Neural-network predictions for possibly hypothetical materials:

Crystal & Symmetry & System & Functional & Remark & Result \\
\hline
Na$_{3}$AlP$_{2}$ & Ibam, no. 72 & - & ML-r2SCAN meta-GGA & - & predicted VBM–CBM gap 1.90 eV \\
Nb$_{4}$V$_{3}$Ag$_{6}$Pd$_{8}$ & P2/c, no. 13 & - & ML-r2SCAN meta-GGA & - & shear modulus of elasticity 52 GPa \\
ZrW$_{2}$/6H-SiC(0001) & - & - & ML-r²SCAN with HSE06 band edges & this method failed a lab check & n-type SBH 0.86 eV \\
HoScGa$_{10}$ & R3m, no. 160 & - & ML-r2SCAN meta-GGA & - & plasma energy ħω_p 4.77 eV \\
interface between Na(110) and Ta$_{3}$N$_{5}$(110) & - & - & ML-r²SCAN+rVV10 with HSE06 band edges & - & n-type SBH 0.02 eV \\
cubic Mo$_{3}$Ge(100) grown on cubic ZrN(100) & - & - & ML-r²SCAN+rVV10 & this method failed a lab check & work of separation (WoS) 2.77 J/m² \\
BaPd$_{6}$As$_{2}$ & P4/mmm, no. 123 & - & ML-r2SCAN meta-GGA & - & plasma energy ħω_p 3.69 eV \\
ZnGaAlGeP$_{4}$ & I$\bar{4}$, no. 82 & temperature: 300 & ML-r²SCAN+rVV10 & - & lattice contribution to the thermal conductivity at 300 K (directional average, single isotope per element, r2SCAN + BTE) 43 W/mK \\